These calculated values have been blurred a little, so none is exact.

For reference, the approximate HSE06 hybrid DFT binding energy of the complex for neutral pair from neutral constituents (energy released on pairing) for H_i-B_C in 4H-SiC is about 4.06 eV.
For reference, the approximate HSE06 hybrid DFT Em in the (0 0 1) plane for La migration by the interstitial mechanism in BN (P63/mmc, hexagonal, charge +3) is about 0.3 eV.
Approximate r2SCAN meta-GGA puts the (-1/-2) charge transition level above the VBM for Si vacancy in β-Si3N4 (P63/m) (remark: v_Si can rearrange into a lower defect) at 1.30 eV.
Note on H_i-C_Al in alpha-Al2O3 (No. 167) (remark: C_Al–H_i(-2) has rearranged away from the named sites): binding energy of the complex for C_Al′ + H_i′ ⇌ (C_Al-H_i)′′ (energy released on pairing) with approximate r2SCAN meta-GGA is about 4.1 eV.
For reference, the approximate HSE06 hybrid DFT impurity segregation energy (interface minus bulk GaN) for Mg incorporated on Al or Ga sites at the AlN/GaN(0001) heterojunction interface (2.85×10¹⁴ per cm²) is about -0.1 eV.
The entry for Si on Ga's site next to interstitial H in zinc-blende GaAs (F-43m) records the approximate HSE06 hybrid DFT binding energy of the complex for neutral pair from neutral constituents (energy released on pairing) as 2.3 eV.
Question: For In0.4375Ga0.5625P/Al0.5625Ga0.4375As on Al0.5625Ga0.4375As(001), what is the conduction band offset of the second layer with respect to the first layer in approximate HSE06+SOC? Answer: about 0.29 eV.
